SiTeS in P2₁/c, Al interstitial by an ML model of the study of a defect (r²SCAN+rVV10, against HSE06's band edges) (remark: further charges may be stable) → ΔEf of the defect at midgap under optimal growth conditions for its formation 2.7 eV
glassy Ta₀.₆₁Zr₀.₂₃Ti₀.₁₆O₂.₃₀₅ by ML-r²SCAN+rVV10 (remark: a learned potential made the glass) → dens. 6.7 g cm⁻³
Nb₅Zn₃Co₆ (001) surface in Pmm2 by ML-RPBE → E_ads(Cl) from RPBE -1.6 eV
H₁₉C₂₁Se₃SNO₅ in P3m1 by ML-r²SCAN+rVV10 → shear modulus μ 6 GPa
Y₂ScN₃ (101) surface in Pnma by ML-r2SCAN → VBM depth below vacuum 3.2 eV
AgRh₆Zn₂Al in P4mm by ML-r²SCAN+rVV10 → bulk elastic modulus 201 GPa
MgHg3Te4 in P-43m, Li on Mg's site by ML-r²SCAN+rVV10 with HSE06 band edges (remark: further charges may be stable) → (0/-) acceptor level above the valence band 0.0 eV
W₂SeS₃ in P3m1, antisite Se on the W sublattice by ML-HSE06 (remark: further charges may be stable) → (0/-) acceptor level above the valence band 0.9 eV
K4ZrTiTeWO12 in Fm-3m by ML-r2SCAN → ion-clamped dielectric constant 4.8
ZnSe(110) [F4̄3m]/LaScO₃(001) [Pnma] by ML-r²SCAN+rVV10 (remark: this method failed a lab check) → work of separation 1.3 J/m^2
In₇GaO₁₂ in C2/c, H interstitial by ML-HSE06 (remark: further charges may be stable) → (+/0) donor level above the valence band 2.7 eV
TaNi₆Zn₅ (010) surface in Cmmm by ML-r2SCAN → specific surface energy 1.7 J/m^2